Machine-learning estimates, not calculations

Formula	Theory	Remark	Work of separation [J m⁻²]
copper(111)/ruthenium diboride (210) (ruthenium diboride structure) interface	ML-r²SCAN+rVV10	this method has passed no lab check, and failed one on pairs that react	3.05
diiron boride (101) [I4/mcm]/cadmium diphosphide (010) [Pna2₁]	ML-r²SCAN+rVV10	this method failed a lab check: work of separation	1.65
Ta₂Ni(101) [I4/mcm]/molybdenum dioxide (100) [P4₂/mnm]	ML-r²SCAN+rVV10	-	3.25
Pd₇Se₂(001) [P2₁/c]/magnesium aluminate (110) [Fd-3m]	ML-r²SCAN+rVV10	this method failed a lab check: work of separation	1.12
RbSmS₂(0001) [R-3m]/cadmium diarsenide (100) [I4₁22]	ML-r²SCAN+rVV10	-	0.66
potassium(111) [Im-3m]/yttrium monosilicide (010) [Cmcm]	ML-r²SCAN+rVV10	-	0.5
Cu₃Sn(021) [Pmmn]/copper(111) [Fm-3m]	ML-r²SCAN+rVV10	-	2.77
P6/mmm AlB2(0001) on P6322 Ni3N(10-11)	ML-r²SCAN+rVV10	-	4.6
Pd₃B(001) [Pnma]/silver(111) [Fm-3m]	ML-r²SCAN+rVV10	-	2.4
bismuth oxyfluoride (001) [P4/nmm]/tantalum(V) nitride (110) [Cmcm]	ML-r²SCAN+rVV10	-	0.93
I4/mmm Pr2O2Te(101) on P4mm BaTiO3(100)	ML-r²SCAN+rVV10	-	1.63
dititanium carbide (111) [Fd-3m]/RbTmO₂(0001) [R-3m]	ML-r²SCAN+rVV10	this method failed a lab check: work of separation	0.51
Pmc21 AlGaN2(110) [wurtzite (10-10)] on F-43m CdTe(100)	ML-r²SCAN+rVV10	-	0.7
P63/mmc Zr(10-11) on I4/mcm Ta2B(001)	ML-r²SCAN+rVV10	-	4.33
Fd-3m LaNi2(111) on P63/mmc Ti(10-10)	ML-r²SCAN+rVV10	-	3.12
palladium(110) [Fm-3m]/trinickel silicide (110) [Pm-3m]	ML-r²SCAN+rVV10	-	4.66
thorium disulfide (001) [Pnma]/AgYTe₂(101) [P-42₁m]	ML-r²SCAN+rVV10	-	1.08
Pm-3m SmRh(100) on I-42m Zr3GeO8(001)	ML-r²SCAN+rVV10	this method failed a lab check: work of separation	2.96
Cmcm CaTi2O4(001) on Im-3m Mo(100)	ML-r²SCAN+rVV10	-	2.72
I4/mcm CuAl2(211) on Fm-3m PtSn2(110)	ML-r²SCAN+rVV10	-	1.76
niobium(110) [Im-3m]/HoRh(111) [Pm-3m]	ML-r²SCAN+rVV10	-	3.76
zirconium monogermanide (010) [Pnma]/hafnium oxide (001) [P4₂/nmc]	ML-r²SCAN+rVV10	this method failed a lab check: work of separation	1.82
tantalum arsenide (103) [I4₁md]/silver thioarsenite (11-20) [R3c]	ML-r²SCAN+rVV10	this method failed a lab check: work of separation	0.98
molybdenum diboride (10-11) [R-3m]/lanthanum oxide (01-11) [P-3m1]	ML-r²SCAN+rVV10	this method failed a lab check: work of separation	1.45
palladium(100) [Fm-3m]/MgAg(110) [Pm-3m]	ML-r²SCAN+rVV10	-	3.77
neodymium oxyselenide (01-11) [P-3m1]/barium oxide (100) [Fm-3m]	ML-r²SCAN+rVV10	-	0.77
ZrPtGe(001) [Pnma]/Co₂FeSi(110) [Fm-3m]	ML-r²SCAN+rVV10	-	3.68
Co₂FeAl(100) [Fm-3m]/scandium phosphate (110) [I4₁/amd]	ML-r²SCAN+rVV10	this method failed a lab check: work of separation	1.12
copper(100) [Fm-3m]/Cr₅B₃(112) [I4/mcm]	ML-r²SCAN+rVV10	-	3.72
niobium arsenide (101) [I4₁md]/Ru₂Si(001) [Pnma]	ML-r²SCAN+rVV10	-	3.77
Nb₅N₆(10-10) [P6₃/mcm]/dihafnium silicide (101) [I4/mcm]	ML-r²SCAN+rVV10	-	3.77
tetrapalladium sulfide (100) [P-42₁c]/tantalum(110) [Im-3m]	ML-r²SCAN+rVV10	-	4.83